Machine-learning estimates, not calculations

crystal  functional  remark  ideal work of separation [J/m²]
Li(110)–MgSiN2(100) interface  estimated r2SCAN+rVV10  this method failed its lab check  1.7